{"formula": "amorphous germanium-arsenic-selenium (19 at.% Ge, 8 at.% As and 73 at.% Se)", "xc": "ML-HSE06", "remark": "a learned potential made the glass", "predicted band gap excluding tail states [eV]": 2.38}
{"formula": "CuZn₂Ga₈", "sg": "P4/mmm, no. 123", "case": "(1 1 2) facet", "xc": "ML-r2SCAN", "vacuum work function [eV]": 4.24}
{"formula": "Ti₅Sr₂Si₂", "sg": "Cmce, no. 64", "xc": "ML-r2SCAN", "Drude plasma energy ħΩ_p [eV]": 1.53}
{"formula": "Ca₇Mg₂As₂Te₆", "sg": "P3̄m1, no. 164", "case": "(011̄1) facet", "xc": "ML-r2SCAN+rVV10", "surface energy σ [J/m²]": 0.57}